Estimates, from a fitted model

For each compound: ML-estimated enthalpy of formation from the elements [eV/atom]; ML-estimated room-temperature thermal conductivity [W/(m K)]; ML-estimated average volume per atom [Å³]; ML-estimated characteristic Debye temperature [K]
ZrGe$_{2}$O$_{6}$ | -2.59, 10, 10.39, 670
ScH | -0.61, 34, 12.61, 580
PdNi$_{2}$In$_{8}$Nb$_{2}$La$_{2}$ | -0.44, 15, 21.1, 250
Ag$_{2}$ZnPrNaF$_{8}$ | -2.70, 0.74, 13.95, 280
PbSi | 0.25, 11, 28.3, 200
Cu$_{6}$Zr$_{2}$As$_{2}$S$_{9}$ | -0.74, 1.4, 19.25, 290
SrNiMo$_{2}$O$_{8}$ | -2.18, 2.5, 13.92, 350
Fe$_{2}$V | -0.12, 16, 11.98, 490
Ta$_{3}$GdO$_{9}$ | -3.27, 2.3, 12.29, 440
Co$_{2}$Au | 0.09, 52, 13.11, 290
Nb$_{0.87}$Rh$_{0.13}$ | -0.15, 27, 17.42, 310
GaLuSCl$_{4}$ | -1.89, 1.2, 26.8, 180
WCrNdS$_{6}$ | -1.16, 1.5, 20.2, 280
InCl$_{3}$ | -1.40, 1.7, 26.5, 170
Ti$_{5}$Lu$_{2}$O$_{13}$ | -3.46, 2.4, 11.28, 510
BIr$_{3}$ | -0.18, 17, 12.28, 290
Ga$_{4}$Ca$_{2}$BaSe$_{9}$ | -1.33, 0.78, 26.4, 220
As$_{2}$CdS$_{6}$ | -0.23, 1.9, 23.0, 220
Eu2Ge2O7 | -2.72, 4.4, 13.47, 390
MnCa$_{2}$Si$_{2}$O$_{7}$ | -3.16, 2.3, 13.01, 500
LaO2 | -3.27, 6.0, 14.99, 410
MoBa2O5 | -2.80, 1.6, 15.92, 310
PbGaO$_{4}$ | -1.43, 9, 11.75, 410
Ru$_{51}$La$_{14}$ | -0.03, 11, 17.46, 210